Approximate values from a learned model for real and hypothetical materials (not simulated directly)

* CsFeSeSO8 [Fmm2]: ML-HSE06 electronic dielectric constant 2.91
* CsNa2BN2 [I4/mmm]: ML-r2SCAN electronic contribution to the dielectric constant from r2SCAN 3.34
* melt-quenched amorphous Si0.85Al0.07Ba0.05B0.03O1.405N0.33: ML-r2SCAN (remark: a learned potential made the glass) DC dielectric constant 5.40
* P6/mmm YGa2(0001) on R-3c TeO3(12-32): ML-r2SCAN+rVV10 with HSE06 band edges (remark: this method failed a lab check) n-type Schottky barrier -0.39 eV
* ML GaS on a ZrC(100) electrode: ML-r2SCAN+rVV10 with HSE06 band edges (remark: this method failed a lab check) n-type Schottky barrier 0.35 eV
* TiAgRe2 [#225]: ML-r2SCAN estimated band gap Eg 0.00 eV
* CsEr2Ag3Te5 [#63]: ML-r2SCAN+rVV10 ΔEf -1.02 eV atom⁻¹
* Ge0.28125Si0.71875/Ge0.65625Si0.34375 heterojunction, strained to Si0.6875Ge0.3125 (001): ML-HSE06 + SOC (remark: this method failed a lab check) valence band offset (Si0.71875Ge0.28125 relative to Si0.34375Ge0.65625) -0.38 eV
* GaBO3(10-11)/Sr4P2O(101): ML-r2SCAN+rVV10 (remark: this method failed a lab check) ideal work of separation 1.62 J m-2
* ordered Hf0.5Zr0.5O2 [#4], Ta_Hf center, in the growth that favours it most: ML-r2SCAN with HSE06 band edges (remark: further charges may be stable) formation energy with the Fermi level at midgap -0.61 eV
* YbErCr3O12 [C2/c]: ML-r2SCAN shear modulus G 26.3 GPa
* Se [P3121], Au on Se's site: ML-HSE06 (remark: further charges may be stable) charge-state transition level (0/1-) referenced to the VBM 0.66 eV